These calculated values have been blurred a little, so none is exact.

The predicted lowest energy found relative to the nearest pair (charge -2, 4.36 Å apart) for B replacing Si neighboring B replacing Si in zinc-blende SiC, using approximate r²SCAN, is about -0.21 eV.
As for Ti replacing In neighboring N replacing O in bixbyite In2O3, the lowest energy found relative to the nearest pair (charge 0, 4.03 Å apart) with approximate r²SCAN comes out at about 0.2 eV.
Note on Ge on Y's site next to a vacancy of O in cubic Y2O3 (Ia-3): lowest energy found relative to the nearest pair (charge +3, 4.0 Å apart) with approximate r²SCAN is 1.16 eV.
The short answer is that the approximate r²SCAN lowest energy found relative to the nearest pair (charge 0, 4.37 Å apart) for Y replacing Zr neighboring F replacing O in zircon-type ZrSiO4 is about 0.33 eV.
For reference, the approximate r²SCAN lowest energy found relative to the nearest pair (charge +2, 4.57 Å apart) for an O vacancy neighboring Ge replacing Zr in monoclinic ZrO2 is about 0.75 eV.
Going by approximate r²SCAN, the lowest energy found relative to the nearest pair (charge +2, 4.54 Å apart) for a N vacancy neighboring Cd replacing Ga in wurtzite GaN should be 0.92 eV.
The approximate r²SCAN number for the lowest energy found relative to the nearest pair (charge -1, 3.85 Å apart) of Bi on Si's site next to Pt on Si's site in diamond cubic Si (Fd-3m) (remark: Bi_Si–Pt_Si(-1) has rearranged away from the named sites) is about 0.01 eV.
Our approximate r²SCAN estimate of the lowest energy found relative to the nearest pair (charge +1, 4.31 Å apart) for an O vacancy neighboring Al replacing Zr in monoclinic ZrO2 (P2_1/c) is about 1.0 eV.
The approximate r²SCAN result for the lowest energy found relative to the nearest pair (charge -3, 4.77 Å apart) of F on O's site next to a vacancy of Hf in monoclinic HfO2 (P21/c) is 0.90 eV.
Property: lowest energy found relative to the nearest pair (charge +2, 4.16 Å apart); system: Ge replacing Al neighboring Cl replacing O in α-Al2O3 (R-3c); approximate r²SCAN value: -0.28 eV.
The table lists the approximate r²SCAN lowest energy found relative to the nearest pair (charge 0, 4.34 Å apart) for Si replacing In neighboring N replacing O in bixbyite In2O3 as about -0.12 eV.
The approximate r²SCAN number for the lowest energy found relative to the nearest pair (charge 0, 4.27 Å apart) of Al on Ti's site next to F on O's site in anatase TiO2 (I41/amd) is 0.35 eV.
For La replacing Al neighboring Hf replacing Al in alpha-Al2O3 (R-3c), the lowest energy found relative to the nearest pair (charge +1, 3.85 Å apart) expected from approximate r²SCAN is 0.83 eV.
